* orthorhombic TiAlGa6Pd3Au4 (Immm): ML-r2SCAN product of electrical resistivity ρ and carrier mean free path λ 18.6 ×10⁻¹⁶ Ω m²